Task: estimate the ML-r²SCAN+rVV10 result for melt-quenched amorphous 28.2La2O3-37.2WO3-34.6HfO2 (mol%) (remark: a learned potential made the glass).
Answer: mass density 7.02 g/cm3

Q: What does ML-DFT (r2SCAN) give for a-Co86La5Si9 (remark: a learned potential made the glass)?
A: The mass density is 8.18 g/cm3.

Task: estimate the ML-DFT (r2SCAN) result for melt-quenched amorphous N68B28Al4 (remark: a learned potential made the glass).
Answer: mass density 2.88 g/cm3

Q: What does ML-r²SCAN+rVV10 give for amorphous As58Te26O16 (remark: a learned potential made the glass)?
A: The mass density is 4.98 g/cm3.

Q: What does ML-r²SCAN+rVV10 give for amorphous B37Mo34Hf29 oxide (remark: a learned potential made the glass)?
A: The mass density is 5.11 g/cm3.

Task: estimate the ML-r²SCAN+rVV10 result for amorphous Zn59Al41 oxide (remark: a learned potential made the glass).
Answer: mass density 4.36 g/cm3

Task: estimate the ML-r²SCAN+rVV10 result for melt-quenched amorphous 67.5BaO-32.5Ta2O5 (mol%) (remark: a learned potential made the glass).
Answer: mass density 6.52 g/cm3

Task: estimate the ML-r²SCAN+rVV10 result for melt-quenched amorphous Sb4Te42Se54 (remark: a learned potential made the glass).
Answer: mass density 5.11 g/cm3

Q: What does ML-DFT (r2SCAN) give for amorphous Co57B43 (remark: a learned potential made the glass)?
A: The mass density is 7.61 g/cm3.

Q: What does ML-r²SCAN+rVV10 give for amorphous Te52Hf48 oxide (remark: a learned potential made the glass)?
A: The mass density is 6.89 g/cm3.

Q: What does ML-r²SCAN+rVV10 give for melt-quenched amorphous Ta0.49Si0.27Sr0.24O0.802N0.802 (remark: a learned potential made the glass)?
A: The mass density is 6.52 g/cm3.

Q: What does ML-r²SCAN+rVV10 give for amorphous Ge25Te39S36 (remark: a learned potential made the glass)?
A: The mass density is 4.20 g/cm3.

Q: What does ML-r²SCAN+rVV10 give for amorphous Ge31P11Se24S34 (remark: a learned potential made the glass)?
A: The mass density is 3.43 g/cm3.

Task: estimate the ML-r²SCAN+rVV10 result for amorphous Mg48Zn43Ba9 oxide (remark: a learned potential made the glass).
Answer: mass density 4.38 g/cm3

Q: What does ML-r²SCAN+rVV10 give for melt-quenched amorphous 89Al2O3-11Ga2O3 (mol%) (remark: a learned potential made the glass)?
A: The mass density is 3.43 g/cm3.

Task: estimate the ML-r²SCAN+rVV10 result for melt-quenched amorphous Na52Sb13Se26Si9 (remark: a learned potential made the glass).
Answer: mass density 3.81 g/cm3